# Machine-learning estimates for materials that may not exist (not calculations)

When Cr₄GeSe₈(311) (Fd3̄m) is calculated with ML-r2SCAN+rVV10, the workfunction is 5.26 eV. When Ti₃In₂S₆(012) (P1̄) is calculated with ML-r²SCAN, the workfunction is 4.47 eV. We ran ML-r²SCAN on Mo₂Fe(011̄2) (P3̄m1) and found that its workfunction is 4.26 eV. We ran ML-r²SCAN on V₂CrB₄MoW₃(001) (P4̄m2) and found that its workfunction is 4.22 eV. We ran ML-r²SCAN on the (130) surface of Sc2AuAs (Cmcm) and found that its workfunction is 3.89 eV. When Mn₇Te(001) (C2/m) is calculated with ML-r2SCAN+rVV10, the workfunction is 4.10 eV. We ran ML-r²SCAN on Ti₄BN₂(001) (Cmcm) and found that its workfunction is 3.66 eV. We ran ML-r²SCAN on the (311) surface of LiAuGa2 (Fm-3m) and found that its workfunction is 3.76 eV.